Machine-learning estimates, not calculations

Im-3m Na(110) on P63/mmc Cr2AlC(0001) by ML-estimated r2SCAN+rVV10 -> work of separation 1.3 J/m²
tetragonal Mo<sub>5</sub>Si<sub>3</sub>(100) deposited on rock-salt HgPo(100) by ML-estimated r2SCAN+rVV10 -> work of separation 2.78 J/m²
tetragonal TiAl(101) deposited on tetragonal Nb<sub>21</sub>S<sub>8</sub>(110) by ML-estimated r2SCAN+rVV10 -> work of separation 3.49 J/m²
monoclinic Sb<sub>2</sub>AsS<sub>2</sub>(20-1) deposited on tetragonal BaTiO<sub>3</sub>(110) by ML-estimated r2SCAN+rVV10 -> work of separation 0.5 J/m²